Machine-learning estimates, not calculations

ML-predicted r2SCAN+rVV10 predicts that Fm-3m Co₂FeAl(110) with a Pm-3m YPd₃(111) overlayer has a work of separation of 3.36 J m⁻².